Surrogate-model predictions

| Crystal | Theory | Remark | W_sep [J m-2] |
|---|---|---|---|
| hexagonal Ni3N(10-11)/rhombohedral Bi(01-12) interface | surrogate r2SCAN+rVV10 | - | 2.52 |
| hexagonal Nb4AlC3(0001)/cubic LaCd(100) interface | surrogate r2SCAN+rVV10 | - | 2.64 |
| I4/mcm Pt3Ge(112) on F-43m GaP(110) | surrogate r2SCAN+rVV10 | this method failed a lab check: work of separation | 2.25 |
| tetragonal TaO2(100)/trigonal Ti2O(10-10) interface | surrogate r2SCAN+rVV10 | - | 4.64 |
| Sb(0001) bonded to B-terminated ReB2(0001) | surrogate r2SCAN+rVV10 | this method has passed no lab check, and failed one on pairs that react | 0.47 |
| Fm-3m La(110) on Pm-3n V3Si(110) | surrogate r2SCAN+rVV10 | - | 3.06 |
| PuBr3-type DyCl3(021)/cubic SrTe(100) interface | surrogate r2SCAN+rVV10 | - | 0.28 |
| Pnma PdGe(101) on Cmcm TaB(111) | surrogate r2SCAN+rVV10 | - | 3.2 |